formula	symmetry	case	method	remark	result
La2AgAl3	P1	-	ML-PBEsol	-	bulk elastic modulus 66 GPa
(111)-oriented ZrBaF₆ surface	No. 225	-	ML-r2SCAN	-	ionization potential 9.19 eV
V₇TiO₁₂	No. 1	-	ML-r2SCAN+U	-	modulus of rigidity (G) 91 GPa
BeIrSbS2	Pca21	-	ML-r2SCAN	-	high-frequency dielectric constant ε∞ (r2SCAN) 11.3
a-MgO–ML WS₂ interface	-	-	ML-r2SCAN with hybrid band edges	a learned potential made the glass; this method failed a lab check	conduction band offset Ec(MgO) − Ec(WS₂) 2.62 eV
Mg2PdAg6	C2/m	-	ML-r2SCAN+rVV10	-	Drude plasma energy ħΩ_p 7.17 eV
Pnma HfSi(001) on P4/nmm Bi2OS2(001)	-	-	ML-r2SCAN+rVV10 with HSE06 band edges	this method failed a lab check	barrier height ΦBn -0.39 eV
ordered AlSb₀.₂₅As₀.₇₅	No. 215	migration of the As interstitial, path: the easiest	ML-HSE06 on a learned potential's paths	-	migration energy barrier 0.91 eV
Pt	Fm-3m	dilute Sb solute	ML-r2SCAN	-	solution energy relative to the elemental solute -0.57 eV
(001)-oriented C₈H₆ClNO₄ surface	No. 2	-	ML-RPBE	-	C adsorption energy (RPBE) 4.59 eV
Cd₂SeTe (110) with a Pt₃Sn overlayer	-	-	ML-r2SCAN	-	interface energy E_int 0.72 J m⁻²
Zr₃Mn in contact with a-ZrO₂	-	-	ML-r2SCAN	a learned potential made the glass; this method failed a lab check	gate electrode EWF 3.70 eV